Compound & Space group & System & Theory & Remark & Result \\
\hline
Ra$_{2}$Sc$_{2}$O$_{5}$ (010) surface & Pbam & - & ML-DFT (r2SCAN) & - & surface energy 0.82 J/m² \\
Au(111) coating on Sc-ended ScB$_{2}$(11−21) & - & - & ML-r2SCAN+rVV10 & this method failed a lab check & work of separation 2.66 J/m² \\
YAu–In$_{2}$AsP(001) interface & - & - & ML-DFT (r2SCAN) & - & interface energy -0.69 J/m² \\
Ca$_{5}$Ge$_{3}$O$_{11}$ & P-1 & Y atom occupying a Ge lattice site & an ML model of the study of a defect (r2SCAN, against HSE06's band edges, with one trapped carrier's self-interaction removed) & further charges may be stable & defect's formation energy in mid-gap, under the growth that favours it 1.77 eV \\
AlB2-type YSi$_{2}$(10-10)/tetragonal LiOH(001) Schottky contact & - & - & ML-r2SCAN+rVV10 with HSE06 band edges & this method failed a lab check & electron barrier 2.92 eV \\
Tl3Sn on amorphous Al2O3 & - & - & ML-DFT (r2SCAN) & a learned potential made the glass; this method failed a lab check & effective work function 3.86 eV \\
tetragonal Si$_{3}$Ge(112) [diamond structure (110)] on cubic CeO$_{2}$(111) & - & - & ML-r2SCAN+rVV10 & this method failed a lab check & work of separation 2.19 J/m² \\
Ba$_{4}$AlIn$_{3}$Ga$_{3}$Ag & P4mm & - & ML-DFT (r2SCAN) & - & shear modulus 19.2 GPa \\
Hf$_{7}$RuO$_{16}$ & Fm-3m & N atom occupying an O lattice site & ML-DD-RSH-CAM & further charges may be stable & transition level above valence band (+1/0) 1.44 eV \\
amorphous 40.5Al$_{2}$O$_{3}$–47.3SiO$_{2}$–12.2Ta$_{2}$O$_{5}$ (mol%) & - & - & ML-r2SCAN+rVV10 & a learned potential made the glass & density 3.77 g/cm³ \\
LaBiO3 & Immm & O migration by the vacancy mechanism, charge: -2, path: the easiest & ML-HSE06 on a learned potential's paths & - & migration barrier 0.56 eV \\
ZrNiRhGa (001) surface & I-4m2 & - & ML-DFT (r2SCAN) & - & adsorption energy of H by r2SCAN -0.50 eV \\